Surrogate-model predictions

| crystal | theory | remark | result |
|---|---|---|---|
| NbRh3(110)/NbPd3(112) interface | surrogate r²SCAN+rVV10 | - | work per unit area to separate the interface into two free surfaces 4.2 J/m² |
| FeCo(110)/V3B2(201) interface | surrogate r²SCAN+rVV10 | - | work per unit area to separate the interface into two free surfaces 5.4 J/m² |
| Ta2Se(001)/Pd2Si(10-10) interface | surrogate r²SCAN+rVV10 | - | work per unit area to separate the interface into two free surfaces 1 J/m² |
| Co2MnGe(111)/Nb4O5(201) interface | surrogate r²SCAN+rVV10 | - | work per unit area to separate the interface into two free surfaces 2.9 J/m² |
| monoclinic Al2O3(100)/NaCl(110) interface | surrogate r²SCAN+rVV10 | - | work per unit area to separate the interface into two free surfaces 0.5 J/m² |
| Ir(111)/ScB12(100) interface | surrogate r²SCAN+rVV10 | - | work per unit area to separate the interface into two free surfaces 4.8 J/m² |
| Ag(111)/hexagonal La(0001) interface | surrogate r²SCAN+rVV10 | - | work per unit area to separate the interface into two free surfaces 2.1 J/m² |
| Ru2B3(10-12)/AlN(10-10) interface | surrogate r²SCAN+rVV10 | this method failed a lab check: work of separation | work per unit area to separate the interface into two free surfaces 3.2 J/m² |
| NbRh3(110)/CuInS2(110) interface | surrogate r²SCAN+rVV10 | this method failed a lab check: work of separation | work per unit area to separate the interface into two free surfaces 3.2 J/m² |
| CuAl2(110)/Be2C(111) interface | surrogate r²SCAN+rVV10 | this method failed a lab check: work of separation | work per unit area to separate the interface into two free surfaces 1.4 J/m² |
| Ta2N(10-10)/YSe(100) interface | surrogate r²SCAN+rVV10 | - | work per unit area to separate the interface into two free surfaces 1.8 J/m² |
| Pb(111) coating on Zr-terminated SrZrO3(101) | surrogate r²SCAN+rVV10 | this method failed a lab check: a work of adhesion's change between two substrates | reversible work per unit area to separate the interface into two free surfaces 0.6 J/m² |
| Fm-3m Rh(111) on Cmcm CaSO4(100) | surrogate r²SCAN+rVV10 | this method failed a lab check: work of separation | work per unit area to separate the interface into two free surfaces 0.6 J/m² |
| Fm-3m TaC(100) on R-3m NaLuS2(10-14) | surrogate r²SCAN+rVV10 | this method failed a lab check: work of separation | work per unit area to separate the interface into two free surfaces 0.7 J/m² |
| Sm2O2S(01-11)/PtS(112) interface | surrogate r²SCAN+rVV10 | - | work per unit area to separate the interface into two free surfaces 1 J/m² |
| tetragonal MoO2(101)/MnTe(10-12) interface | surrogate r²SCAN+rVV10 | this method failed a lab check: work of separation | work per unit area to separate the interface into two free surfaces 1.3 J/m² |
| I-42m NiSi3P4(102) on Pca21 HfO2(100) | surrogate r²SCAN+rVV10 | - | work per unit area to separate the interface into two free surfaces 0.7 J/m² |
| TaC(100)/hexagonal C(0001) interface | surrogate r²SCAN+rVV10 | - | work per unit area to separate the interface into two free surfaces 0.6 J/m² |
| TaSb2(10-1)/PdHg(101) interface | surrogate r²SCAN+rVV10 | - | work per unit area to separate the interface into two free surfaces 1.3 J/m² |
| LaYO3(100)/K2Te(110) interface | surrogate r²SCAN+rVV10 | - | work per unit area to separate the interface into two free surfaces 0.9 J/m² |
| YCo5(10-10)/tetragonal MoO2(101) interface | surrogate r²SCAN+rVV10 | - | work per unit area to separate the interface into two free surfaces 2.5 J/m² |
| Nb2Se(100)/CaF2(111) interface | surrogate r²SCAN+rVV10 | this method failed a lab check: work of separation | work per unit area to separate the interface into two free surfaces 0.6 J/m² |
| Sc5Si3(0001)/PrBr3(10-10) interface | surrogate r²SCAN+rVV10 | this method failed a lab check: work of separation | work per unit area to separate the interface into two free surfaces 0.9 J/m² |
| Pd(001) coating on LaGaO3(100) | surrogate r²SCAN+rVV10 | this method failed a lab check: a work of adhesion's change between two substrates | reversible work per unit area to separate the interface into two free surfaces 1.6 J/m² |